ML estimates for materials that may not exist (not simulated directly):

- Sc2MnIn4SiP4Se6 [C2/c], Mg on In's site, in the growth that favours it most: ML-r2SCAN+rVV10 with HSE06 band edges (remark: further charges may be stable) formation energy (E_F = E_g/2) 0.61 eV
- ZnSrLa₂Te₅ [Cmc2₁, orthorhombic], La vacancy (VLa), optimal growth conditions for forming the defect: ML-r2SCAN+rVV10 with HSE06 band edges (remark: further charges may be stable) formation energy (E_F = E_g/2) 1.84 eV
- vacancy-ordered layered perovskite Bi₂Cs₃Br₉, Sn substituting for Bi (SnBi), optimal growth conditions for forming the defect: ML-r2SCAN+rVV10 with HSE06 band edges (remark: further charges may be stable) formation energy (E_F = E_g/2) 0.30 eV
- ScAsS₃ [Pnma, orthorhombic], Sc-on-As antisite (ScAs), optimal growth conditions for forming the defect: ML-r2SCAN+rVV10 with HSE06 band edges (remark: further charges may be stable) formation energy (E_F = E_g/2) 0.51 eV